ML-DFT-r2SCAN gives tetragonal SmPd₂Ag₄ in I4/mmm, tetragonal a ratio of absorption cross-section to particle volume for a small sphere suspended in water at wavelengths of 700 to 1350 nm of 5.06 μm²/μm³.
ML-DFT-r2SCAN predicts that orthorhombic Ti₂Mn₃Fe₄Pd₅ in Pmmn, orthorhombic has a Fermi-level spin polarization magnitude of 28.3 %.
ML-DFT-r2SCAN predicts that CuC in P21/c has a zero-point vibrational energy (ZPVE) of 83 meV atom⁻¹.
ML-r2SCAN+rVV10 gives Pbca HfO2(010) on I4/mmm Ba2ZrO4(001) a shortest film–substrate distance of 2.00 Å.
ML-DFT-r2SCAN gives orthorhombic Ta₂W₃Si in Imma, orthorhombic an imaginary dielectric function ε2 (interband only) at 5 eV of 15.0.
ML-r2SCAN+rVV10 with HSE06 band edges predicts that Ti₄O₅ (100) deposited on t-HfO₂ (101) (remark: this method failed a lab check) has a Schottky barrier Φp of 4.88 eV.
ML-DFT-r2SCAN gives orthorhombic Zr₃PdAl₃ in Cmcm, orthorhombic an energy of the lowest plasmon mode of 15.9 eV.
ML-DFT-r2SCAN predicts that cubic YH₂ in Fm3̄m, cubic has an average acoustic velocity of 4.15 km/s.
ML-r2SCAN with spin–orbit coupling predicts that triclinic Pb₂(HF₂)(PF₆)F₂ in P1̄, triclinic has a spin-splitting coefficient αVB of 0.0000 eV Å.
ML-DFT-r2SCAN predicts that monoclinic SrAlSiO₄(OH) in P2₁/c, monoclinic (at 300 K) has a percentage of lattice thermal conductivity from wave-like tunnelling of 11.0.
ML-DFT-r2SCAN gives tetragonal ZnFe₂Pt₉ in P4/mmm, tetragonal a maximum Drude plasma frequency of 4.53 eV.
ML-HSE06+D3, of the electrons alone, at long wavelengths predicts that trigonal ZrAs₂S₅ in P3₁, trigonal has a linear birefringence of 0.605.
ML-r2SCAN+rVV10 predicts that C7H19Cl2N3OIrS in Cc has a volumetric mass density of 2.30 g cm⁻³.
ML-DFT-r2SCAN predicts that trigonal HfVP₂ in P3̄m1, trigonal has an elastic constant C33 of 229 GPa.
ML-DFT-r2SCAN gives Ir6AgAu8 in R-3 a lowest principal unscreened plasma frequency of 3.28 eV.
ML-DFT-r2SCAN predicts that hexagonal SmRhIn in P6̄2m, hexagonal has a reflectivity at 550 nm of 50.2 %.
ML-r2SCAN+rVV10 predicts that orthorhombic SrLa₂Se₄ in Pnma, orthorhombic has a conduction-band effective mass along c of 0.87 m₀.
ML-DFT-r2SCAN predicts that monoclinic Cd₂ScAsO₆ in C2, monoclinic has an estimated minimum direct band gap of 2.44 eV.
ML-DFT-r2SCAN gives Sc3Ga3SiGeTe3As in P-1 a DOS(EF) of 0.216 per eV per atom.
ML-DFT-r2SCAN predicts that MnCo2Ga4 in R-3m has a Fermi-level spin polarization magnitude of 0.0 %.
ML-r2SCAN+rVV10 with HSE06 band edges predicts that NdCd (110) deposited on cubic ZrO₂ (111) (remark: this method failed a lab check; 4f levels left out) has a Schottky barrier Φp of 4.34 eV.
ML-DFT-HSE06 gives monoclinic Pb₂CaO₂I₂ in C2/m, monoclinic an estimated minimum direct band gap with spin-orbit coupling of 2.99 eV.
ML-DFT-r2SCAN gives orthorhombic NdAsTe in Pnma, orthorhombic an imaginary dielectric function ε2 (interband only) at 5 eV of 10.9.
ML-r2SCAN+rVV10 gives orthorhombic Rb₂AuP in Cmcm, orthorhombic (at 300 K) a phonon frequency at which cumulative κ_lat reaches 90% of the total of 94 cm-1.
ML-r2SCAN shifted to the HSE06 gap gives tetragonal KLiCa₄WO₈ in P4/mmm, tetragonal an index of refraction n for 589 nm light of 1.95.
ML-r2SCAN+U predicts that rhombohedral Al₈GePt₃O₁₆ in R3, rhombohedral has a conduction-band effective mass along c of 4.6 m₀.
ML-DFT-r2SCAN predicts that orthorhombic Ba₂Cu₄AlGe₃ in Fddd, orthorhombic has a r.m.s. Fermi speed of 5.24 ×10⁵ m/s.
ML-GW (G0W0@r2SCAN) predicts that Li2ZnAlF7 in Imma has an estimated minimum direct band gap of 9.39 eV.
ML-r2SCAN+rVV10 predicts that the Sc₅Si₃ (101̄0)/TaN (101̄1) (P6̄m2) interface has a work function difference (Sc₅Si₃ minus TaN) of -0.71 eV.
ML-r2SCAN+rVV10 predicts that cubic CaSiBi in I2₁3, cubic has an imaginary dielectric function ε2 (interband only) at 2 eV of 15.4.
ML-DFT-r2SCAN predicts that rhombohedral Ba₆CdZr(BO₃)₆ in R3̄, rhombohedral has a lattice vibrational free energy at 298 K of 51 meV atom⁻¹.
ML-DFT-r2SCAN predicts that tetragonal TcZrO₄ in I4₁md, tetragonal has a band-gap shift per unit pressure of -7 meV/GPa.